Estimated by a model fitted to DFT

Crystal & Symmetry & System & Method & Remark & Ε(0/-1) above the valence band maximum [eV] \\
\hline
HfZrO4 & Pc & complex of an Al atom occupying a Hf site and Sr at a Hf site, an ordered alloy & ML-HSE06 & shallow levels aren't counted & 1.03 \\